Machine-learning estimates, not calculations

## I4/mmm In(110) on Pnma ZrPtGe(001)
ML-predicted r2SCAN+rVV10 results
work of separation (WoS): 2.28 J/m2

## B20 PdGa(111) on a hexagonal Cd(0001) substrate
ML-predicted r2SCAN+rVV10 results
work of separation (WoS): 2.05 J/m2

## trigonal CaCd$_2$P$_2$(10$\bar{1}$1) on a tetragonal Cu$_2$CdGeSe$_4$(001) substrate
ML-predicted r2SCAN+rVV10 results
work of separation (WoS): 0.69 J/m2

## hexagonal Re(0001) on a trigonal GeO$_2$(10$\bar{1}$0) substrate
ML-predicted r2SCAN+rVV10 results
remark: this method failed a lab check: work of separation
work of separation (WoS): 3.23 J/m2

## rock-salt LiI(100) on a hexagonal WSe$_2$(0001) substrate
ML-predicted r2SCAN+rVV10 results
work of separation (WoS): 0.26 J/m2

## orthorhombic ScGe$_2$(021) on a hexagonal CaP(10$\bar{1}$0) substrate
ML-predicted r2SCAN+rVV10 results
remark: this method failed a lab check: work of separation
work of separation (WoS): 1.58 J/m2

## cubic Mg$_2$Sn(110) on a β-BeO$_2$H$_2$(001) substrate
ML-predicted r2SCAN+rVV10 results
work of separation (WoS): 0.83 J/m2

## cubic CaS(100) on an orthorhombic BaCl$_2$(001) substrate
ML-predicted r2SCAN+rVV10 results
work of separation (WoS): 0.49 J/m2